Estimated by a model fitted to DFT

monoclinic ZrO2 (space group P21/c), vacancy of O next to a vacancy of Zr
functional: ML-estimated hybrid DFT (HSE06)
binding energy of the complex (positive = bound) for Fermi level at the host's own trapped hole's level: 1.03 eV

zinc-blende gallium arsenide (space group F4̄3m), nearest-neighbor Al_Ga–O_As pair
functional: ML-predicted hybrid DFT (HSE06)
binding energy of the complex (positive = bound) for (Al_Ga–O_As)[-1] from Al_Ga[0] + O_As[-1]: 0.58 eV

beta-gallium(III) oxide (space group C2/m), nearest-neighbor Vac_Ga–Liᵢ pair
functional: ML-hybrid DFT (HSE06)
binding energy of the complex (positive = bound) for neutral defects: 4.49 eV

wurtzite zinc oxide (space group P6₃mc), nearest-neighbor Nb_Zn–S_O pair
functional: estimated hybrid DFT (HSE06)
binding energy of the complex (positive = bound) for (Nb_Zn–S_O)[+3] from Nb_Zn[+3] + S_O[0]: -0.11 eV

alpha-Al2O3 (space group R-3c), Li on Al's site next to interstitial H
functional: surrogate hybrid DFT (HSE06)
binding energy of the complex (positive = bound) for (Li_Al–Hᵢ)[-1] from Li_Al[-2] + Hᵢ[+1]: 1.7 eV

c-indium(III) oxide, nearest-neighbor Mg_In–Mnᵢ pair
functional: surrogate hybrid DFT (HSE06)
binding energy of the complex (positive = bound) for neutral defects: 2.67 eV

4H-SiC (space group P63mc), F on C's site next to In on Si's site
functional: ML-predicted hybrid DFT (HSE06)
binding energy of the complex (positive = bound) for (F_C–In_Si)[0] from F_C[+1] + In_Si[-1]: 1.76 eV

monoclinic hafnia (space group P2₁/c), nearest-neighbor N_O–Kᵢ pair
functional: ML-hybrid DFT (HSE06)
binding energy of the complex (positive = bound) for (N_O–Kᵢ)[+6] from N_O[+5] + Kᵢ[+1]: -0.53 eV

alpha-quartz silica (space group P3₂21), nearest-neighbor As_Si–Naᵢ pair
functional: estimated hybrid DFT (HSE06)
binding energy of the complex (positive = bound) for neutral defects: 4.71 eV

hexagonal gallium nitride, nearest-neighbor Br_N–Lu_Ga pair
functional: ML-hybrid DFT (HSE06)
binding energy of the complex (positive = bound) for neutral defects: 0.13 eV

rock-salt magnesium oxide, nearest-neighbor F_O–Te_O pair
functional: estimated hybrid DFT (HSE06)
binding energy of the complex (positive = bound) for (F_O–Te_O)[+1] from F_O[+1] + Te_O[0]: 0.32 eV

zinc-blende ZnSe, nearest-neighbor Hf_Zn–Li_Zn pair
functional: estimated hybrid DFT (HSE06)
binding energy of the complex (positive = bound) for (Hf_Zn–Li_Zn)[+1] from Hf_Zn[+2] + Li_Zn[-1]: 0.79 eV

rutile (titanium dioxide), nearest-neighbor Hf_Ti–Ni_Ti pair
functional: ML-estimated hybrid DFT (HSE06)
binding energy of the complex (positive = bound) for neutral defects: -0.03 eV

cubic Cu₂O (copper(I) oxide) (space group Pn3̄m), nearest-neighbor Ge_Cu–Ti_Cu pair
functional: surrogate hybrid DFT (HSE06)
binding energy of the complex (positive = bound) for (Ge_Cu–Ti_Cu)[+2] from Ge_Cu[+1] + Ti_Cu[+1]: -0.42 eV

zinc-blende SiGe (space group F4̄3m), nearest-neighbor Sb_Si–Fᵢ pair, chemically ordered alloy
functional: estimated hybrid DFT (HSE06)
binding energy of the complex (positive = bound) for neutral defects: 1.5 eV

wurtzite aluminum nitride (space group P6₃mc), nearest-neighbor Ta_Al–Vac_Al pair
functional: surrogate hybrid DFT (HSE06)
binding energy of the complex (positive = bound) for (Ta_Al–Vac_Al)[-2] from Ta_Al[+1] + Vac_Al[-3]: 2.17 eV